# Machine-learning estimates for real and hypothetical materials (not simulated directly)

Calculations on amorphous As₂₅Se₆₂Ga₁₃ with ML-r²SCAN+rVV10 (remark: a learned potential made the glass) yield a modulus of elasticity in tension of 18.8 GPa.